compound; space group; case; theory; remark; result
Si4Te3; R-3m; silicon–tellurium anti-site defect pair, charge: 0; ML-r2SCAN+rVV10; -; formation energy of a close antisite pair 0.85 eV
BaNaVMo2P2O12; C2/m; -; ML-r2SCAN+U and HSE06; -; static dielectric constant 11.5
Cu3VTe3S(0001); R3m; -; ML-r2SCAN+D4; -; ionization energy 4.57 eV
Sb3Nb on amorphous Al2O3; -; -; ML-DFT (r2SCAN); "a learned potential made the glass; this method failed a lab check"; effective work function 4.70 eV
VNi5O2; P-421m; -; ML-DFT (r2SCAN); -; bare plasma frequency ωpl 2.15 eV
BaHf0.75Ti0.25O3/Ba0.5Sr0.5HfO3 (substrate: Ba0.5Sr0.5TiO3(001)); -; -; an ML model of a dielectric-dependent hybrid with spin–orbit coupling; this method failed a lab check; VBO (BaHf0.75Ti0.25O3 relative to Ba0.5Sr0.5HfO3) 0.21 eV
Sr2ScTaO6; P21/c; temperature: 300; ML-DFT (r2SCAN); -; directionally averaged lattice thermal conductivity κl at 300 K for a monoisotopic composition (Peierls–Boltzmann equation, r2SCAN) 3.4 W/mK
amorphous La–Ca–Mg–Si–O–N (21.9 at.% La, 13 at.% Ca, 6.3 at.% Mg, 3.6 at.% Si, 46.9 at.% O and 8.3 at.% N); -; -; ML-r2SCAN+rVV10; a learned potential made the glass; energy of formation from the elements -3.01 eV/atom
ordered W0.5Mo0.5S3; P6mm; -; ML-DFT (r2SCAN); -; effective mass of electrons 0.85 m0
amorphous Sc60Au40 oxide; -; -; ML-DFT (r2SCAN); a learned potential made the glass; predicted band gap including tail states 2.77 eV
Nb32Ge15B; Cm; -; ML-DFT (r2SCAN); -; formation energy per atom -0.50 eV/atom
TcFeO2; P63/mmc; -; ML-r2SCAN+U; -; bare plasma frequency ωpl 3.35 eV
FeBP glass (atomic ratio Fe:B:P = 71:8:21); -; -; ML-DFT (r2SCAN); "a learned potential made the glass; the modulus is about 15% above a fully relaxed glass's"; Young's modulus 155 GPa
amorphous SiCN:H (15 at.% Si, 12 at.% C, 49 at.% N and 24 at.% H, 2.465 g/cm3); -; -; ML-r2SCAN+rVV10; a learned potential made the glass; Young's modulus 164 GPa
TaPt4(116); I4/mmm; -; ML-DFT (r2SCAN); -; electron work function 5.17 eV
C2/m CuNbO3(021) on I4/mmm Ba2ZnN2(110); -; -; ML-r2SCAN+rVV10 with HSE06 band edges; -; VBO (CuNbO3 relative to Ba2ZnN2) -0.88 eV
La2SiO3Te2; I4/m; (110) surface; ML-DFT (r2SCAN); -; ionization energy 5.23 eV
InGaGeO2; Cm; neutral oxygen vacancy (V_O), O-rich; ML-DFT (r2SCAN); -; formation energy 3.89 eV
TlCl(110)/GaAs(110) stack; -; -; ML-r2SCAN+rVV10 with HSE06 band edges; -; VBO (TlCl relative to GaAs) -2.00 eV
HfO2(001) [Pbca]/AgGaTe2(110) interface; -; -; ML-r2SCAN+rVV10; this method failed a lab check; work of interfacial separation 0.65 J/m^2
Er7Sc9O24; P-1; -; ML-DFT (r2SCAN); 4f levels left out; predicted E_gap 4.77 eV
Na3LiBi4O12; P21/m; -; ML-r2SCAN and r2SCAN+rVV10; -; high-frequency relative permittivity 4.46
HgIr2Se4; Fd-3m; -; ML-DFT (r2SCAN); -; predicted E_gap 0.58 eV
Ba2Te2O5I2; P-4; -; ML-DFT (r2SCAN); -; predicted E_gap 3.18 eV
SrGaSn3; I4mm; -; ML-DFT (r2SCAN); -; modulus of rigidity 9.8 GPa
PdB4O7(110); Pmn21; from the bulk band edges; ML-hybrid DFT (HSE06); -; ionization energy 8.28 eV
In0.25Al0.25Ga0.5Sb/In0.3125Al0.6875As0.4375Sb0.5625 (substrate: InP(001)); -; -; ML-HSE06 with spin–orbit coupling; this method failed a lab check; CBO (In0.3125Al0.6875As0.4375Sb0.5625 relative to In0.25Al0.25Ga0.5Sb) 0.11 eV
AlAuFeGe glass (atomic ratio Al:Au:Fe:Ge = 49:14:12:25); -; -; ML-DFT (r2SCAN); a learned potential made the glass; energy of formation from the elements -0.02 eV/atom
amorphous Si63Mg37 oxide; -; -; ML-DFT (r2SCAN); a learned potential made the glass; predicted band gap including tail states 4.35 eV
LaLuO3/BaZr0.5Ti0.5O3 (substrate: GdScO3(001)); -; -; an ML model of a dielectric-dependent hybrid with spin–orbit coupling; this method failed a lab check; VBO (LaLuO3 relative to BaZr0.5Ti0.5O3) 0.63 eV
BaZrTe3(031); Pnma; from the bulk band edges; ML-r2SCAN+rVV10; -; ionization energy 4.75 eV
Li3GaGe2; Cmcm; (112) surface; ML-DFT (r2SCAN); -; electron work function 3.64 eV